Na6Pa2Ga3F25 datasheet
ML-estimated enthalpy of formation from the elements (typ.): -3.26 eV/atom

Th5Pb3 datasheet
ML-estimated enthalpy of formation from the elements (typ.): -0.49 eV/atom